Surrogate-model predictions

formula, functional, remark, W_sep [J m-2]
bcc V(110)/β-BaB₂O₄(11-20) interface, ML-r2SCAN+rVV10, this method failed a lab check: work of separation, 1.22
hexagonal Tb(10-10)/hexagonal MoN(10-10) interface, ML-r2SCAN+rVV10, -, 3.69
GaSe(0001) (P6₃/mmc)/tetragonal InGaSb₂(001) [zincblende (100)] interface, ML-r2SCAN+rVV10, -, 0.21
MoO₂(−101) (tugarinovite type)–Zn(0001) interface, ML-r2SCAN+rVV10, "this method has passed no lab check, and failed one on pairs that react", 0.77
Fe(110) on Al2SiO5(001) (andalusite structure), ML-r2SCAN+rVV10, this method failed a lab check: a work of adhesion's change between two substrates, 1.02
cubic Mo₃Ge(111)/InSe(0001) (P6₃/mmc) interface, ML-r2SCAN+rVV10, this method failed a lab check: work of separation, 1.93
cubic KBr(100)/CaFe2O4-type SrIn₂O₄(001) interface, ML-r2SCAN+rVV10, -, 0.59
monoclinic Nb₂O₅(100)/cubic Mg₂Sn(111) interface, ML-r2SCAN+rVV10, -, 1.04
orthorhombic Sr₂Nb₂O₇(010)/cubic SrZrO₃(100) interface, ML-r2SCAN+rVV10, -, 1.15
cubic LaMg(111)/hexagonal Tc(0001) interface, ML-r2SCAN+rVV10, -, 2.94
PdSi(011) (MnP type)–Ca(111) interface, ML-r2SCAN+rVV10, "this method has passed no lab check, and failed one on pairs that react", 2.54
Pnma Ni2Si(001) on P42/n Nb3Si(110), ML-r2SCAN+rVV10, -, 4.72
hexagonal NiSb(0001)/cubic SrHg(100) interface, ML-r2SCAN+rVV10, -, 2.22
Fm-3m Co2FeAl(110) on I4/mmm Dy2O2Te(103), ML-r2SCAN+rVV10, this method failed a lab check: work of separation, 1.59
Pm-3m TmAu(110) on P63/mmc Co(0001), ML-r2SCAN+rVV10, -, 3.27
Pmmn Cu3Ge(001) on Fd-3m ZrW2(100), ML-r2SCAN+rVV10, -, 3.76